Surrogate-model predictions

{"formula": "WS2", "sg": "P63/mmc", "case": "beryllium diffusing interstitially, bulk 2H, doubly positive", "xc": "surrogate HSE", "migration barrier [eV]": 0.67}
{"formula": "sinoite (Si2N2O)", "case": "fluorine–potassium complex (F_N–K_Si)", "xc": "estimated HSE", "remark": "shallow levels aren't counted", "ε(2+/+) − Ev [eV]": 0.21}
{"formula": "wurtzite GaN", "case": "nitrogen divacancy (V_N–V_N)", "xc": "ML-HSE", "pairing energy (neutral defects, positive = bound) [eV]": 1.07}
{"formula": "InP", "sg": "F-43m", "case": "vacancy-mediated tellurium diffusion on the phosphorus sublattice, zinc-blende, doubly positive", "xc": "ML-HSE", "migration barrier [eV]": 2.55}
{"formula": "ZrO2", "sg": "P42/nmc", "case": "palladium diffusing interstitially, tetragonal, triply positive", "xc": "ML-predicted r²SCAN", "migration barrier [eV]": 2.37}
{"formula": "ZnTe", "sg": "F-43m", "case": "Ta migration by the vacancy mechanism, zinc-blende, on Zn's site, paired with a vacancy of Zn, charge -2", "xc": "estimated HSE", "migration barrier [eV]": 1.59}
{"formula": "bixbyite In2O3", "sg": "Ia-3", "case": "Ba on In's site next to interstitial H", "xc": "ML-estimated HSE", "pairing energy (EF = Ev + Eg/2, positive = bound) [eV]": 0.75}
{"formula": "rutile SnO2", "case": "lithium–vacancy complex (Li_Sn–V_Sn)", "xc": "ML-estimated HSE", "pairing energy (Li_Sn (q = 0) + V_Sn (q = 0) -> (Li_Sn-V_Sn) (q = 0), positive = bound) [eV]": 2.18}